Learned estimates of DFT results for possibly hypothetical materials (not first-principles results).

With ML-r2SCAN, we obtain for SrPbPt$_6$ in Pm-3, no. 200 a permittivity at 633 nm (ε1) of 0.1. With ML-r2SCAN+SOC, we obtain for CdZnIn2F6 in Fm-3m a valence spin splitting coefficient α of 0.0000 eV Å. With ML-r2SCAN, we obtain for Ca$_5$In in P4/mmm, no. 123 a volume of 38.5 Å³/atom. Calculations on Ba$_4$RuSi in C2/m, no. 12 with ML-r2SCAN+rVV10 yield an interband ε2 (5 eV) of 3.18. With ML-r2SCAN, we obtain for Cu$_8$Sb in I4/mmm, no. 139 an elastic constant (C11) of 221 GPa. With ML-r2SCAN, we obtain for Sr$_3$Ca$_2$Ni$_2$ in C2/m, no. 12 a resistivity times mean free path of 36.2 ×10⁻¹⁶ Ω m². With ML-r2SCAN, we obtain for CuPt$_6$Sb$_2$ in Immm, no. 71 a formation energy with spin-orbit coupling of -0.17 eV/atom. With ML-r2SCAN shifted to the HSE06 gap, we obtain for CsTa2O5F in I-4m2 a birefringence at 589 nm of 0.078.